Estimated by a model fitted to DFT

rhombohedral MoB₂(101̄1) on face-centered cubic Pt(111) by estimated r2SCAN+rVV10 => W_sep 4.75 J/m²
tetragonal FePt(001) on monoclinic AlNbO₄(001) by estimated r2SCAN+rVV10 (remark: this method failed a lab check: work of separation) => W_sep 1.96 J/m²
CoAl(110) coating on W₂C(101) by estimated r2SCAN+rVV10 (remark: this method has passed no lab check, and failed one on pairs that react) => W_sep 3.74 J/m²
cubic HoTl(110) on face-centered cubic Pd(111) by estimated r2SCAN+rVV10 => W_sep 3.74 J/m²
FeB-type ZrGe(001) on trigonal Sm₂O₂S(0001) by estimated r2SCAN+rVV10 (remark: this method failed a lab check: work of separation) => W_sep 1.63 J/m²
I4/mcm Co2B(110) on R-3m RbTbSe2(11-20) by estimated r2SCAN+rVV10 (remark: this method failed a lab check: work of separation) => W_sep 1.62 J/m²
tetragonal VNi₃(112) on orthorhombic CsS(011) by estimated r2SCAN+rVV10 (remark: this method failed a lab check: work of separation) => W_sep 1.48 J/m²
hexagonal MoP(0001) on L12 TmIn₃(100) by estimated r2SCAN+rVV10 => W_sep 3.44 J/m²